What's the ML-estimated total thermal conductivity of Y6P7? It's 14.0 W/(m K).